FrScSnCl6 (P-31c)
functional: ML-r2SCAN+rVV10
formation energy: -2.04 eV/atom

Immm Li2PdO2(001) on Pnna GeAsSe(001)
functional: ML-r2SCAN+rVV10 with HSE06 band edges
VBM of the film relative to the substrate: 0.58 eV

Mg2GeO4 (Fd-3m), H on O's site
functional: ML-HSE06
remark: further charges may be stable
(0/−) defect level above the top of the valence band: 4.49 eV

ZrN (100) contact to GeS monolayer
functional: ML-r2SCAN+rVV10
unrelaxed W_sep: 1.36 J/m²

amorphous Te0.42Ge0.39Sb0.12Se0.07
functional: ML-r2SCAN+D3
remark: a learned potential made the glass
estimated band gap (tail states excluded): 0.99 eV

amorphous Ir59Ti41 oxide
functional: ML-r2SCAN+rVV10
remark: a learned potential made the glass
Young's modulus: 98 GPa

Cs3Sc2Cl9 (#14), at T = 300 K
functional: ML-r2SCAN+rVV10
phonon thermal conductivity of the isotopically pure crystal: 0.44 W/(m K)

RuC3Br2O4 (#15)
functional: ML-r2SCAN
formation energy: -0.72 eV/atom

U6Mn9Re3Pt4C (R-3m)
functional: ML-r2SCAN
formation energy: -0.33 eV/atom

amorphous S0.43Te0.37Sb0.2
functional: ML-r2SCAN with HSE06's shift
remark: a learned potential made the glass; this method failed a lab check
estimated Tauc-plot optical bandgap: 0.80 eV

Ba2MnO3 (001) (#71), from the bulk band edges
functional: ML-HSE06
ionisation energy: 2.82 eV

PbTi3O7 (100) (P2_1/m) on top of LaCd (110) (Pm-3m)
functional: ML-r2SCAN+rVV10
remark: this method failed a lab check
ideal work of separation: 2.09 J/m²

TiN (100) (Fm-3m) on top of TaGe2 (0001) (P6_222), fit 3
functional: ML-r2SCAN+rVV10
remark: this method failed a lab check
ideal work of separation: 2.05 J/m²

Sc2Rh3Ge5 (C2/c)
functional: ML-r2SCAN
formation energy: -0.70 eV/atom

Gd4Ni3Bi8 (#111)
functional: ML-r2SCAN
formation energy: -0.56 eV/atom

amorphous Mg0.59Sn0.41O1.41
functional: ML-r2SCAN+rVV10
remark: a learned potential made the glass
mass density: 4.95 g/cc

Mg3Sn4Po12TeS18 (#1)
functional: ML-HSE06
estimated band-gap energy: 0.72 eV

amorphous Si0.47Ti0.46Y0.07O1.96
functional: an ML model of a learned potential
mass density: 3.16 g/cc

Sr3(AsO4)2 (#166), As_i defect, Δμ at the growth limit of lowest defect ΔHf
functional: ML-r2SCAN with HSE06 band edges
remark: further charges may be stable
defect formation energy at mid-gap: 4.41 eV

Mg3SmRhO6 (#167), Mg vacancy migration, ion charge: 2, path: the easiest
functional: ML-HSE06 on a learned potential's paths
diffusion barrier: 1.16 eV

amorphous Si79Al14Ge7 oxide
functional: ML-r2SCAN
remark: a learned potential made the glass
zero-frequency dielectric constant: 4.19

EuY19Sn3Ir3 (#38)
functional: ML-r2SCAN
plasma frequency ωp: 1.38 eV

amorphous Si0.91K0.09Ox
functional: ML-r2SCAN+rVV10
remark: a learned potential made the glass
Young's modulus: 59 GPa

Na6LiUO8 (P-1)
functional: ML-r2SCAN+U and HSE06
ion-clamped dielectric constant: 2.91